Rough figures, taken from calculations and perturbed at random

Formula  System  Theory  Complex binding energy (positive if bound) for Ta_Hf^0 + Y_Hf^1- -> (Ta_Hf-Y_Hf)^1- [eV]
monoclinic HfO2  Ta-on-Hf substitution next to an Y-on-Hf substitution  approximate DFT-HSE06  0.38